Machine-learning estimates, not calculations

- La2O3(01-11) (P-3m1) on an InSe(0001) (P6_3/mmc) substrate: ML-estimated r2SCAN+rVV10 separation work 0.37 J/m^2
- TaNi2(001) (I4/mmm) on a TiTc(111) (Pm-3m) substrate: ML-estimated r2SCAN+rVV10 separation work 4.75 J/m^2
- YMg(110) (Pm-3m) on a HfO2(010) (Pbca) substrate: ML-estimated r2SCAN+rVV10 (remark: this method failed a lab check: work of separation) separation work 2.29 J/m^2
- Cu3Au(110) (Pm-3m) on a SrMoO4(001) (I4_1/a) substrate: ML-estimated r2SCAN+rVV10 (remark: this method failed a lab check: work of separation) separation work 0.89 J/m^2